# Properties predicted by machine learning for possibly hypothetical materials (not calculations)

## tetragonal Sc5Ni4Y in #123
ML-r2SCAN meta-GGA results
interband ε2 (1.25 eV): 14

## W5Si3(110) (I4/mcm) on top of SiO2(100) (I-42d), coincidence cell 2
ML-r2SCAN+rVV10 results
interface dipole: -2.5 eV